Estimates from a network trained on simulations for possibly hypothetical materials (not calculations)

ML-r2SCAN+rVV10 run on Pt2Ge3(100) [Pnma]/InAs(100) [F-43m] stack (remark: this method failed a lab check) finished: work of separation = 1.88 J m⁻²
ML-HSE06+SOC run on InAs0.3125P0.6875/Hg0.125Mg0.875S0.25Se0.4375Te0.3125 on InP(001) (remark: this method failed a lab check) finished: conduction band offset ΔE_c (positive if lower in the first layer) = 0.58 eV
ML-r²SCAN run on V4Si2BPd5Rh3 (111) surface [P4/nmm, tetragonal] finished: γ_surf = 1.99 J m⁻²
ML-r2SCAN+rVV10 run on Cs2SnCl6(110) [Fm-3m]/Ba2ZrO4(110) [I4/mmm] stack, fit 3 (remark: this method failed a lab check) finished: work of separation = 0.41 J m⁻²
ML-HSE06 run on Na2MoO2F4 [P21/c, monoclinic], Re-for-Mo substitution (remark: further charges may be stable) finished: charge-state transition level (1+/0) referenced to the VBM = 3.19 eV
ML-r2SCAN+rVV10 with HSE06 band edges run on PdHg(111) [P4/mmm]/AlNbO4(001) [C2/m] stack (remark: this method failed a lab check) finished: n-SBH = 0.76 eV
ML-r2SCAN with HSE06 band edges run on PdAs2 deposited on AlGaN2(10-10) (remark: this method failed a lab check) finished: n-SBH = 1.99 eV
ML-r²SCAN run on HfTaRe (102) surface [P4/nmm, tetragonal] finished: γ_surf = 2.72 J m⁻²
ML-r²SCAN run on La2Rh4AgZn3 [P-4m2, tetragonal] finished: predicted energy gap = 0.00 eV
ML-r²SCAN run on ZrNi3 deposited on AlGaAs2(110) finished: γ_int = 0.85 J m⁻²
ML-r2SCAN+rVV10 run on La2SeS2 [R-3m, rhombohedral] finished: isotropic average of the lattice thermal conductivity tensor at 300 K without isotopic disorder (phonon Boltzmann equation, r2SCAN meta-GGA) = 3.8 W/(m K)
ML-r2SCAN+rVV10 with HSE06 band edges run on CuZn(110)/LiF(110) stack finished: n-SBH = 5.93 eV
an ML model of a dielectric-dependent hybrid+SOC run on CaSnO3/K0.5Ag0.5Ta0.5Nb0.5O3 on AgTaO3(001) (remark: this method failed a lab check) finished: valence band offset ΔE_v (positive if lower in the second layer) = -1.08 eV
ML-r2SCAN+rVV10 with HSE06 band edges run on Pd2Si(0001) [P-62m]/PbZrO3(011) [Pbam] stack (remark: this method failed a lab check) finished: n-SBH = 1.18 eV
ML-r2SCAN with HSE06 band edges run on VPt deposited on Ge(001) (remark: this method failed a lab check) finished: n-SBH = 0.61 eV
ML-DD-r2SCANH run on NaBaUN3 [C2/c, monoclinic] finished: predicted energy gap = 2.30 eV
ML-r2SCAN+D3 run on amorphous Ge29Te37S34 (remark: a learned potential made the glass) finished: energy of formation = -0.10 eV per atom
ML-r²SCAN run on YAs deposited on GaAs(001) finished: γ_int = 0.83 J m⁻²
ML-r2SCAN+rVV10 with HSE06 band edges run on Td-WTe2–1L PdSe2 interface (remark: this method failed a lab check) finished: n-SBH = 1.09 eV
ML-r2SCAN with HSE06 band edges run on NbPd3 deposited on GaN(10-10) (remark: this method failed a lab check) finished: n-SBH = 0.81 eV
ML-r²SCAN run on Sc2Ti2O7 (11-1) surface [P21/c, monoclinic] finished: γ_surf = 1.04 J m⁻²
ML-DD-RSH-CAM with spin-orbit coupling run on CuCrTiS4 [P2, monoclinic] finished: predicted energy gap = 0.95 eV
ML-r²SCAN run on BaSn2Bi2 [R-3m], (01-15) surface finished: WF = 3.60 eV
ML-r2SCAN with HSE06's shift run on amorphous Si61B30Hf9 oxide (remark: a learned potential made the glass; this method failed a lab check) finished: predicted Tauc gap = 6.80 eV
ML-r2SCAN+rVV10 run on ZnInHfN3 [P21, monoclinic] finished: predicted energy gap = 1.89 eV
ML-r2SCAN+rVV10 run on Al4Ga4BiAs7 [C2/m, monoclinic] (remark: without LO-TO splitting) finished: highest optical phonon frequency at Γ = 383 cm-1
ML-r²SCAN run on Mg10Mn3O16 [Pmmm], (102) surface finished: γ_surf = 1.35 J m⁻²
ML-r²SCAN run on amorphous Ni78N16Zr6 (remark: a learned potential made the glass; the modulus is about 15% above a fully relaxed glass's) finished: tensile modulus = 123 GPa
ML-r2SCAN+rVV10 run on amorphous 24.2B2O3-43.5WO3-21.1BaO-11.2TiO2 (mol%) (remark: a learned potential made the glass) finished: tensile modulus = 36.7 GPa
ML-r²SCAN run on La10MnNi12Ge7S6 [C2/m, monoclinic] finished: K_0 = 92 GPa
ML-r²SCAN run on In3Bi4TeMo4O24 [P-1, triclinic] finished: m_h* = 9.2 mₑ
ML-r2SCAN+rVV10 run on SeP [R3m, rhombohedral], at 300 K finished: lattice thermal conductivity without isotope scattering = 3.7 W/(m K)